Predictions of a model fitted to DFT for real and hypothetical materials (not first-principles results):

| Compound | Symmetry | Case | Method | Remark | (-/0) CTL above the VBM [eV] |
|---|---|---|---|---|---|
| ZnGa₂Se₄ | #82 | Cr_Zn | ML-HSE06 | further charges may be stable | 1.91 |
| Mg₂HfO₄ | #12 | Nb_Hf | ML-DD-RSH-CAM | further charges may be stable | 6.02 |
| Mg₃CdSe₄ | #115 | Va_Mg | ML-HSE06 | further charges may be stable | 1.27 |
| KBeAs | #62 | Va_As | ML-DD-RSH-CAM | further charges may be stable | 2.73 |
| ZrTiSe2SO | P-1 | S vacancy | ML-DD-RSH-CAM | further charges may be stable | 1.06 |
| HgSiS₃ | #62 | P_S | ML-DD-RSH-CAM | further charges may be stable | 1.53 |
| BiInS₃ | #62 | C_Bi | ML-HSE06 | further charges may be stable | 1.06 |
| TiTa₃O₆ | #148 | N_O | ML-r2SCAN with HSE06 band edges | further charges may be stable | 0.19 |
| Zn₅Te₄S | #44 | Hf_S | ML-r2SCAN+rVV10 with HSE06 band edges | further charges may be stable | 1.11 |
| CdC₄N₂H₄Cl₂ | #12 | Pd_Cl | ML-HSE06 | further charges may be stable | 2.81 |
| HfSnO₄ | #8 | N_O | ML-r2SCAN with HSE06 band edges | further charges may be stable | 2.32 |
| MgBe₃Te₄ | #121 | Ir_Mg | ML-r2SCAN+rVV10 with HSE06 band edges | further charges may be stable | 1.54 |
| Bi₂GeO₅ | #36 | N_O | ML-HSE06 | further charges may be stable | 1.20 |
| InGaSeS2 | Cmc21 | S on Se's site | ML-DD-RSH-CAM | further charges may be stable | 2.64 |
| In₂S₃ | #9 | Mo_In | ML-r2SCAN with HSE06 band edges | further charges may be stable | 2.09 |
| KAsF₆ | #166 | Ge_As | ML-DD-RSH-CAM | further charges may be stable | 5.41 |